Within ML-r²SCAN shifted to the HSE06 gap, Be2SrAsSb (R3m) is found to have an index of refraction along c at a wavelength of 589 nm of 3.6.
Within ML-r²SCAN+U shifted to the HSE06 gap, BiHf2FeO7 (Imma) is found to have an index of refraction along c at a wavelength of 589 nm of 2.3.